Task: estimate the ML-r2SCAN with HSE06's shift result for amorphous Hf78B13Si9 oxide (remark: a learned potential made the glass; this method failed a lab check).
Answer: estimated E_Tauc 5.63 eV

Q: What does ML-r2SCAN meta-GGA give for Ca12Co3Cu4Ho (Cm, no. 8)?
A: The bulk elastic modulus is 26.9 GPa.